Approximate values from a learned model for known or invented materials (not calculations)

We ran ML-DD-RSH-CAM on the point defect S_i in AuGaS2 in I-42d, No. 122 (remark: further charges may be stable) and found that its transition level below conduction band (+1/0) is 0.84 eV.
When the point defect Ga_Be in Be2C in Fm-3m, No. 225 is calculated with ML-HSE06 hybrid DFT (remark: further charges may be stable), the transition level below conduction band (+1/0) is 0.00 eV.
We ran ML-DD-RSH-CAM on the point defect O_P in K2AuP in Cmcm, No. 63 (remark: further charges may be stable) and found that its transition level below conduction band (+1/0) is 0.58 eV.
When the point defect La_Cu in Cu6Cd3Ge3Se4O8 in Cm, No. 8 is calculated with ML-HSE06 hybrid DFT (remark: further charges may be stable), the transition level below conduction band (+1/0) is 0.15 eV.
When the point defect Al_Mg in kesterite-type Cu2MgSnSe4 is calculated with ML-r2SCAN with HSE06 band edges (remark: further charges may be stable), the transition level below conduction band (+1/0) is 0.00 eV.
When Ta on U's site in K2UO4 in I4/mmm is calculated with ML-DD-RSH-CAM (remark: further charges may be stable), the transition level below conduction band (+1/0) is 3.19 eV.
When the point defect N_C in Ca3C3Se in P-6m2, No. 187 is calculated with ML-HSE06 hybrid DFT (remark: further charges may be stable), the transition level below conduction band (+1/0) is 0.38 eV.
We ran ML-r2SCAN with HSE06 band edges on the point defect V_Y in YOF in R-3m, No. 166 (remark: further charges may be stable) and found that its transition level below conduction band (+1/0) is 5.03 eV.